Machine-learning estimates, not calculations

Task: estimate the estimated DFT-HSE06 result for a defect pair of a tungsten-on-boron substitution and a sulfur-on-nitrogen substitution in hexagonal boron nitride (remark: shallow levels aren't counted).
Answer: transition level below conduction band (0/-1) 0.24 eV

Q: What does ML-DFT-HSE06 give for a defect pair of a sulfur-on-carbon substitution and an arsenic-on-silicon substitution in 4H-silicon carbide (remark: shallow levels aren't counted)?
A: The transition level below conduction band (+3/+2) is 1.85 eV.

Task: estimate the ML-DFT-HSE06 result for a defect pair of a lithium interstitial and a chlorine interstitial in bixbyite yttrium oxide (remark: shallow levels aren't counted).
Answer: transition level below conduction band (+3/+2) 5.59 eV

Q: What does ML-predicted DFT-HSE06 give for a defect pair of a scandium-on-hafnium substitution and a nitrogen-on-oxygen substitution in HfO$_2$ (hafnium oxide) [Pca2$_1$, no. 29] (remark: shallow levels aren't counted)?
A: The transition level below conduction band (+3/+2) is 4.74 eV.